# Estimates from a network trained on simulations for known or invented materials (not simulated directly)

With ML-r2SCAN with hybrid band edges, we obtain for 1L WSe₂ covered by amorphous B₀.₉Al₀.₁O₁.₅ (remark: a learned potential made the glass; this method failed a lab check) a conduction-band edge of B₀.₉Al₀.₁O₁.₅ above that of WSe₂ of 2.70 eV.
Calculations on amorphous Y0.9Ge0.1O1.55 on Si3Ge with ML-r2SCAN with hybrid band edges (remark: a learned potential made the glass; this method failed a lab check) yield a conduction-band edge of Y₀.₉Ge₀.₁O₁.₅₅ above that of Si₃Ge of 1.83 eV.
Calculations on InAs covered by amorphous LaO₀.₉₁N₀.₃₉ with ML-r2SCAN with hybrid band edges (remark: a learned potential made the glass; this method failed a lab check) yield a conduction-band edge of La₁O₀.₉₁N₀.₃₉ above that of InAs of 2.09 eV.
Calculations on 4H-SiC covered by amorphous Ba₀.₆Hf₀.₄O₁.₄ with ML-r2SCAN with hybrid band edges (remark: a learned potential made the glass; this method failed a lab check) yield a conduction-band edge of Ba₀.₆Hf₀.₄O₁.₄ above that of 4H-SiC of 0.16 eV.
Calculations on GaAs covered by amorphous BeO with ML-r2SCAN with hybrid band edges (remark: a learned potential made the glass; this method failed a lab check) yield a conduction-band edge of BeO above that of GaAs of 3.48 eV.
Calculations on amorphous Al0.9Si0.1O1.55 on Si with ML-r2SCAN with hybrid band edges (remark: a learned potential made the glass; this method failed a lab check) yield a conduction-band edge of Al₀.₉Si₀.₁O₁.₅₅ above that of Si of 1.62 eV.
With ML-r2SCAN with hybrid band edges, we obtain for Si covered by amorphous Si₀.₇Sc₀.₃O₁.₈₅ (remark: a learned potential made the glass; this method failed a lab check) a conduction-band edge of Si₀.₇Sc₀.₃O₁.₈₅ above that of Si of 2.45 eV.
With ML-r2SCAN with hybrid band edges, we obtain for 4H-SiC covered by amorphous HfCaO₃ (remark: a learned potential made the glass; this method failed a lab check) a conduction-band edge of HfCaO₃ above that of 4H-SiC of 0.30 eV.
With ML-r2SCAN with hybrid band edges, we obtain for GaAs covered by amorphous Al₀.₈Ta₀.₂O₁.₄₆N₀.₁₆ (remark: a learned potential made the glass; this method failed a lab check) a conduction-band edge of Al₀.₈Ta₀.₂O₁.₄₆N₀.₁₆ above that of GaAs of 1.90 eV.
Calculations on 1L MoS₂ covered by amorphous Y₀.₉Hf₀.₁O₁.₅₅ with ML-r2SCAN with hybrid band edges (remark: a learned potential made the glass; this method failed a lab check) yield a conduction-band edge of Y₀.₉Hf₀.₁O₁.₅₅ above that of MoS₂ of 3.42 eV.
Calculations on GaN covered by amorphous In₀.₉Y₀.₁O₁.₅ with ML-r2SCAN with hybrid band edges (remark: a learned potential made the glass; this method failed a lab check) yield a conduction-band edge of In₀.₉Y₀.₁O₁.₅ above that of GaN of -1.49 eV.
With ML-r2SCAN with hybrid band edges, we obtain for Ge covered by amorphous B₀.₉Y₀.₁O₀.₉₁N₀.₃₉ (remark: a learned potential made the glass; this method failed a lab check) a conduction-band edge of B₀.₉Y₀.₁O₀.₉₁N₀.₃₉ above that of Ge of 4.05 eV.
With ML-r2SCAN with hybrid band edges, we obtain for GaN covered by amorphous Tm₀.₉Sr₀.₁O₁.₉ (remark: a learned potential made the glass; this method failed a lab check; 4f levels left out) a conduction-band edge of Tm₀.₉Sr₀.₁O₁.₉ above that of GaN of 1.71 eV.
With ML-r2SCAN with hybrid band edges, we obtain for amorphous Sc0.7Mg0.3O1.35 on AlGaAs2 (remark: a learned potential made the glass; this method failed a lab check) a conduction-band edge of Sc₀.₇Mg₀.₃O₁.₃₅ above that of AlGaAs₂ of 1.35 eV.
With ML-r2SCAN with hybrid band edges, we obtain for Ge covered by amorphous Y₀.₈Lu₀.₂O₁.₅ (remark: a learned potential made the glass; this method failed a lab check) a conduction-band edge of Y₀.₈Lu₀.₂O₁.₅ above that of Ge of 2.53 eV.
Calculations on 4H-SiC covered by amorphous Ga₀.₉Ca₀.₁O₁.₄₅ with ML-r2SCAN with hybrid band edges (remark: a learned potential made the glass; this method failed a lab check) yield a conduction-band edge of Ga₀.₉Ca₀.₁O₁.₄₅ above that of 4H-SiC of -0.92 eV.